ML estimates for known or invented materials

[ML-r²SCAN+rVV10] ZrGeSeS3 (Pmn21): specific heat c_v at 298 K = 0.398 J/g·K
[ML-r²SCAN+rVV10] amorphous Zn60Ge20W14Te6 oxide (remark: a learned potential made the glass): avg. bond length = 1.922 Å
[ML-r²SCAN] Li3La2SnOsO9 (P2/m): energy distance to the next-lowest conduction band with the same spin orientation = 0.06 eV
[ML-r²SCAN+rVV10] Sr2Ga3Bi2 (C2/m): mass per unit volume = 6.61 g/cm3
[ML-r²SCAN] WFe4Co5 (P4/mmm), neutral Co vacancy (V(Co)), Co-rich conditions: energy of formation with atoms fixed at their unrelaxed positions = 2.27 eV
[ML-r²SCAN] La16U3Ge6Pd30Au2 (Fm-3m): plasmonic quality factor −ε_1/ε_2 at 633 nm = 0.05
[ML-r²SCAN] La3B2 (Cmmm): energy of cohesion = 5.02 eV/atom
[ML-r²SCAN] BaAc4P4S (I4/m): splitting between the lowest and second-lowest conduction bands = 0.74 eV